Surrogate-model predictions

monoclinic HfO2, complex of a P atom occupying an O site and a F interstitial / ML-HSE06 / binding energy (positive if they attract) (P_O(+5) + F_i(-1) → P_O–F_i(+4)): 2.72 eV
Ga2O3 in C2/m, interstitial vanadium diffusion, β-phase, 4+ charge state / estimated r2SCAN meta-GGA / migration barrier: 0.95 eV
Al2O3, +6 state of the Mo interstitial, corundum / ML-predicted r2SCAN / energy barrier for diffusion (excluding formation): 4.76 eV